{"compound": "Sn₂ZnO₃", "space_group": "Pnma", "system": "V_O defect, under the most favorable growth conditions for the defect", "method": "ML-r2SCAN with HSE06 band edges", "remark": "further charges may be stable", "formation energy (E_F = E_g/2) [eV]": 1.3}